Estimates from a network trained on simulations for possibly hypothetical materials (not simulated directly):

Hf2TlV7S16 (Imma) by ML-r²SCAN+rVV10 -> modulus of rigidity 30.4 GPa
Sr$_3$CaGdIn$_3$O$_{12}$ (P3m1) by ML-r²SCAN -> estimated bandgap 0.04 eV
Cs2Na12S7 (P-3), Ru on S's site, in the growth that favours it most by ML-r²SCAN with HSE06 band edges (remark: further charges may be stable) -> defect formation energy at mid-gap 2.81 eV
(30$\bar{1}$)-oriented Mg$_4$Ag$_2$Ga$_5$ surface (P2/m) by ML-r²SCAN -> E$_{vac}$ − E$_F$ 4.07 eV
TiZn$_3$/H-terminated diamond(111) metal-semiconductor junction by ML-r²SCAN with HSE06 band edges (remark: this method failed a lab check) -> Schottky barrier Φ$_n$ 4.85 eV
La$_5$Mg$_4$Ge (P4/mmm) by ML-r²SCAN -> estimated bandgap 0.00 eV
CsBF$_4$ (Pnma) by ML-r²SCAN -> optical dielectric constant 1.90
KNbO$_3$/LaSc$_{0.5}$Ga$_{0.5}$O$_3$ heterostructure, strained to BiScO$_3$ (001) by an ML model of a dielectric-dependent hybrid + SOC (remark: this method failed a lab check) -> valence band discontinuity ΔE$_v$ (positive if higher in KNbO$_3$) 0.26 eV
Pt$_2$Ge$_3$ (P2$_1$/m) by ML-r²SCAN -> free-carrier plasma frequency 4.43 eV
amorphous SiO2/HfO2 with an oxide layer of 75% V and 25% Ra by ML-r²SCAN (remark: a learned potential made the glass; this method failed a lab check; the HfO2 is largely crystalline) -> threshold voltage shift -0.601 V
interface between a-Al$_2$Ge$_2$O$_7$ and InAs by ML-r²SCAN with hybrid band edges (remark: a learned potential made the glass; this method failed a lab check) -> conduction band discontinuity ΔE$_c$ (positive if higher in Al$_2$Ge$_2$O$_7$) 2.72 eV
ZnS0.125Se0.875/AlP on GaAs(001) by ML-HSE06 + SOC (remark: this method failed a lab check) -> conduction band discontinuity ΔE$_c$ (positive if higher in AlP) -0.31 eV
C15 YPt$_2$(100)/TiO$_2$(100) [P4$_2$/mnm] stack by ML-r²SCAN+rVV10 (remark: this method failed a lab check) -> work of separation W$_{sep}$ 2.03 J m⁻²
SrGeSe$_2$ (Pmc2$_1$), point defect $\mathrm{C_{Se}}$ by ML-r²SCAN+rVV10 with HSE06 band edges (remark: further charges may be stable) -> trap level E$_t$ − E$_v$ (-/0) 0.58 eV
(001)-oriented CaGeP$_2$ surface (I$\bar{4}$2d), from the bulk band edges by ML-HSE06 -> IP 4.78 eV
(100)-oriented Ti$_3$Ni$_4$As$_4$ surface (P$\bar{4}$3m) by ML-r²SCAN -> γ$_{surf}$ 1.73 J m⁻²